Surrogate-model predictions for materials that may not exist (not calculations)

crystal & space group & system & method & remark & result \\
\hline
amorphous SiO$_2$/HfO$_2$ with a mixed-oxide dipole layer (75% Ba, 25% Ca) & - & - & ML-DFT-r2SCAN & a learned potential made the glass; this method failed a lab check; the HfO2 is largely crystalline & threshold shift -1.278 V \\
Y-Pb compound Y$_2$Pb & P6$_3$/mmc & - & ML-DFT-r2SCAN & - & predicted band gap 0.00 eV \\
melt-quenched amorphous silicon strontium oxynitride (Si$_{0.77}$Sr$_{0.23}$O$_{1.64}$N$_{0.086}$) & - & - & an ML model of a learned potential & - & density 2.83 g/cm³ \\
InGaAs (12.5% In)/In$_{0.25}$Al$_{0.625}$Ga$_{0.125}$Sb heterostructure, pseudomorphic on GaSb(001) & - & - & ML-HSE06+SOC & this method failed a lab check & electron barrier from the first layer into the second 1.27 eV \\
ordered HgSe$_{0.25}$S$_{0.75}$ & P$\bar{4}$3m & - & ML-DFT-r2SCAN & - & shear modulus 14.0 GPa \\
Al$_{0.25}$Ga$_{0.75}$As$_{0.5}$P$_{0.5}$/SiSn (3.125% Sn) heterostructure, pseudomorphic on Ge(110) & - & - & ML-HSE06+SOC & this method failed a lab check & electron barrier from the first layer into the second -0.61 eV \\
La$_3$Pd$_2$B$_2$N$_3$ & I4/mmm & - & ML-DFT-PBEsol & - & energy of formation -1.20 eV per atom \\
melt-quenched amorphous Ta$_{0.76}$Nb$_{0.16}$La$_{0.08}$O$_x$ & - & - & ML-r2SCAN+rVV10 & a learned potential made the glass & Young's modulus 85 GPa \\
Ta(110) in contact with B$_2$O$_3$(01$\bar{1}$1) & - & - & ML-r2SCAN+rVV10 with HSE06 band edges & - & electron barrier 3.28 eV \\
monolayer HfS$_2$ supported on Au(111) & - & - & ML-r2SCAN+rVV10 with HSE06 band edges & this method failed a lab check & electron barrier 0.31 eV \\
Ba$_5$Au$_2$N$_2$ (barium gold nitride) & C2/m & - & ML-r2SCAN+rVV10 & - & plasma frequency 1.51 eV \\
amorphous Fe54B33Al13 oxide & - & - & ML-DFT-r2SCAN & a learned potential made the glass & static dielectric constant 9.5 \\
MgBaZn$_2$O$_4$ (magnesium barium zinc oxide) & Pmn2$_1$ & - & ML-DFT-HSE06 & - & predicted band gap 3.65 eV \\
CaNaAsO$_4$ (0 1 0) surface & Cmcm & - & ML-DFT-r2SCAN & - & adsorption energy of S by r2SCAN 0.95 eV \\
Li5Zr3TiC2N3 & P6/m & (11-20) surface & ML-DFT-PBEsol & - & work function 2.61 eV \\
Sr$_2$PdO$_4$ (strontium palladium oxide) & Fddd & vacant strontium site (VSr), under the most favorable growth conditions for the defect & ML-r2SCAN with HSE06 band edges & further charges may be stable & formation energy with Fermi level in mid gap 2.78 eV \\